Neural-network predictions for known or invented materials.

ML-DFT-r2SCAN predicts that cubic Zn2Ni6La3 (Im-3m) has a CIE 1976 lightness of 82.1.
ML-DFT-r2SCAN predicts that BaCa9Mg4InAg4 (P63/m) has a CIE 1976 lightness of 86.3.
ML-DFT-r2SCAN predicts that hexagonal In3Mg6Sr2 (P-62m) has a CIE 1976 lightness of 80.8.
ML-DFT-r2SCAN gives cubic AuLa (Pm-3m) a CIE 1976 lightness of 82.8.
ML-DFT-r2SCAN predicts that BaLaSi2 (Pmc21) has a CIE 1976 lightness of 72.2.
ML-r2SCAN+rVV10 predicts that trigonal Zr5CsN6 (P-3m1) has a CIE 1976 lightness of 57.1.
ML-DFT-r2SCAN predicts that tetragonal Ga3MnIr12 (P4/mmm) has a CIE 1976 lightness of 84.7.
ML-DFT-r2SCAN gives Y16Al3BIrRh3 (R3m) a CIE 1976 lightness of 76.8.
ML-DFT-r2SCAN predicts that trigonal Al4LaSr (P-3m1) has a CIE 1976 lightness of 82.0.
ML-DFT-r2SCAN predicts that tetragonal Ti2TeAs2Se (I-4) has a CIE 1976 lightness of 74.6.
ML-DFT-r2SCAN predicts that tetragonal In4Co15Si (P4/mmm) has a CIE 1976 lightness of 81.4.
ML-DFT-r2SCAN gives orthorhombic Ga2PdDy5 (Pbam) a CIE 1976 lightness of 78.0.
ML-DFT-r2SCAN gives tetragonal Zn4Pt15As (P4/mmm) a CIE 1976 lightness of 84.8.
ML-DFT-r2SCAN predicts that tetragonal Al2GaRh5La2 (P4/mbm) has a CIE 1976 lightness of 76.2.
ML-DFT-r2SCAN predicts that FeNi4Ir4 (I4/mmm) has a CIE 1976 lightness of 87.8.
ML-DFT-r2SCAN predicts that cubic Ag4MgLa (F-43m) has a CIE 1976 lightness of 82.6.